Task: estimate the ML-r2SCAN result for PtY₆Te₂ [P6̄2m, hexagonal].
Answer: Drude plasma energy ħΩ_p 2.15 eV

Q: What does ML-r2SCAN give for Cu₄VTi₅ [P4/mmm, tetragonal]?
A: The Drude plasma energy ħΩ_p is 2.89 eV.